Surrogate-model predictions for known or invented materials (not simulated directly)

* amorphous silicon boron phosphorus oxide (B/(Si+B+P) = 0.14, P/(Si+B+P) = 0.12): ML-r2SCAN+rVV10 (remark: a learned potential made the glass) formation energy -2.82 eV per atom
* amorphous SiBaLaON (22 at.% Si, 8 at.% Ba, 8 at.% La, 58.3 at.% O and 3.7 at.% N): ML-r2SCAN+rVV10 (remark: a learned potential made the glass) formation energy -3.14 eV per atom
* amorphous Te-Se-Al (30 at.% Se and 18 at.% Al, balance Te): ML-r2SCAN+rVV10 (remark: a learned potential made the glass) formation energy -0.22 eV per atom
* amorphous boron germanium silicon oxide (Ge/(B+Ge+Si) = 0.27, Si/(B+Ge+Si) = 0.22): ML-r2SCAN+rVV10 (remark: a learned potential made the glass) formation energy -2.39 eV per atom
* amorphous Hf89Sr11 oxynitride with 35% N: ML-r2SCAN+rVV10 (remark: a learned potential made the glass) formation energy -2.97 eV per atom
* amorphous Hf85Si9Ta6 oxide: ML-r2SCAN+rVV10 (remark: a learned potential made the glass) formation energy -3.62 eV per atom
* amorphous tin tantalum silicon oxide (Ta/(Sn+Ta+Si) = 0.4, Si/(Sn+Ta+Si) = 0.07): ML-r2SCAN+rVV10 (remark: a learned potential made the glass) formation energy -2.35 eV per atom
* amorphous Cu-B-Ni (27 at.% B and 23 at.% Ni, balance Cu): ML-r²SCAN (remark: a learned potential made the glass) formation energy 0.03 eV per atom
* amorphous Al86B14 oxide: ML-r2SCAN+rVV10 (remark: a learned potential made the glass) formation energy -3.12 eV per atom
* amorphous lead hafnium oxide (Hf/(Pb+Hf) = 0.25): ML-r2SCAN+rVV10 (remark: a learned potential made the glass) formation energy -2.03 eV per atom
* amorphous SiAlYON (28.6 at.% Si, 11.3 at.% Al, 3.5 at.% Y, 11.3 at.% O and 45.3 at.% N): ML-r2SCAN+rVV10 (remark: a learned potential made the glass) formation energy -1.56 eV per atom
* amorphous ITZO (In:Sn:Zn = 51:30:19): ML-r2SCAN+rVV10 (remark: a learned potential made the glass) formation energy -1.74 eV per atom
* amorphous Ge-doped TiO2 (24 cation % Ge): ML-r2SCAN+rVV10 (remark: a learned potential made the glass) formation energy -2.90 eV per atom
* amorphous B91Si9 oxide: ML-r2SCAN+rVV10 (remark: a learned potential made the glass) formation energy -2.59 eV per atom
* amorphous Si0.231C0.769:H (35 at.% H, 1.948 g/cm3): ML-r2SCAN+rVV10 (remark: a learned potential made the glass) formation energy 0.21 eV per atom
* amorphous Si68Li18Na14 oxide: ML-r2SCAN+rVV10 (remark: a learned potential made the glass) formation energy -2.85 eV per atom
* amorphous Te-Si (9 at.% Si, balance Te): ML-r2SCAN+rVV10 (remark: a learned potential made the glass) formation energy 0.10 eV per atom
* amorphous aluminum boron germanium oxide (B/(Al+B+Ge) = 0.26, Ge/(Al+B+Ge) = 0.12): ML-r2SCAN+rVV10 (remark: a learned potential made the glass) formation energy -2.82 eV per atom
* amorphous Fe2NaZr: ML-r²SCAN (remark: a learned potential made the glass) formation energy 0.22 eV per atom
* amorphous germanium bismuth gallium oxide (Bi/(Ge+Bi+Ga) = 0.28, Ga/(Ge+Bi+Ga) = 0.11): ML-r2SCAN+rVV10 (remark: a learned potential made the glass) formation energy -1.64 eV per atom
* amorphous ZrBAlON (19.5 at.% Zr, 14.8 at.% B, 4.7 at.% Al, 47 at.% O and 14 at.% N): ML-r2SCAN+rVV10 (remark: a learned potential made the glass) formation energy -2.74 eV per atom
* amorphous Fe-P-Ti-B (13 at.% P, 6 at.% Ti and 4 at.% B, balance Fe): ML-r²SCAN (remark: a learned potential made the glass) formation energy -0.09 eV per atom
* amorphous Sb-Si-Te (39 at.% Si and 21 at.% Te, balance Sb): ML-r2SCAN+rVV10 (remark: a learned potential made the glass) formation energy 0.14 eV per atom
* amorphous titanium niobium tungsten oxide (Nb/(Ti+Nb+W) = 0.23, W/(Ti+Nb+W) = 0.06): ML-r2SCAN+rVV10 (remark: a learned potential made the glass) formation energy -3.10 eV per atom
* amorphous zinc scandium barium oxide (Zn0.78Sc0.15Ba0.07O1.075): ML-r2SCAN+rVV10 (remark: a learned potential made the glass) formation energy -2.04 eV per atom
* amorphous SiBaON (38.8 at.% Si, 4.3 at.% Ba, 6.8 at.% O and 50.1 at.% N): ML-r2SCAN+rVV10 (remark: a learned potential made the glass) formation energy -1.32 eV per atom
* amorphous tin zinc gallium tungsten oxide (Zn/(Sn+Zn+Ga+W) = 0.2, Ga/(Sn+Zn+Ga+W) = 0.18, W/(Sn+Zn+Ga+W) = 0.12): ML-r2SCAN+rVV10 (remark: a learned potential made the glass) formation energy -1.84 eV per atom
* amorphous La55Al45 oxynitride with 54% N: ML-r2SCAN+rVV10 (remark: a learned potential made the glass) formation energy -2.35 eV per atom
* amorphous Zr-Si-Nb (12 at.% Si and 12 at.% Nb, balance Zr): ML-r²SCAN (remark: a learned potential made the glass) formation energy -0.12 eV per atom
* amorphous Nb82Zr18 oxide: ML-r2SCAN+rVV10 (remark: a learned potential made the glass) formation energy -2.98 eV per atom
* amorphous Y-Ti-B-W (20 at.% Ti, 13 at.% B and 10 at.% W, balance Y): ML-r²SCAN (remark: a learned potential made the glass) formation energy 0.15 eV per atom
* amorphous PTiON (16.5 at.% P, 16.5 at.% Ti, 53 at.% O and 14.1 at.% N): ML-r2SCAN+rVV10 (remark: a learned potential made the glass) formation energy -2.52 eV per atom